Neural-network predictions for materials that may not exist:

crystal; symmetry; method; result
Ca2AuGa7; P4mm, #99; ML-r²SCAN; reflectance at 550 nm 61 %
cubic GaSb(110)/rhombohedral BaSiF6(11-20) interface; -; ML-r²SCAN+rVV10; shortest interfacial contact distance 2.5 Å
τ-boride Zr2Co21B6; -; ML-r²SCAN; d(log moment)/d(log volume) 1.3
Y3Sc4Zn2Pd9; P4/nmm, #129; ML-r²SCAN; C12 95 GPa